These calculated values have been blurred a little, so none is exact.

What does approximate r²SCAN+rVV10 give for the work of separation of Sc(0001) on IrO2(100) (rutile structure) (remark: the interface didn't stay intact; this method failed its lab check)? 12.0 J/m².
With approximate r²SCAN+rVV10, the work of separation for hexagonal ZnS(10-10) [4H polytype]/MgTi2O5(001) is about 0.7 J/m².
Within the approximate r²SCAN+rVV10 approximation, the work of separation for PbSe(110)/SrTa2O6(001) takes the value about 1.37 J/m².
In the approximate r²SCAN+rVV10 description of Cu3Au(110)/Cs(110), the work of separation is about 1.1 J/m².
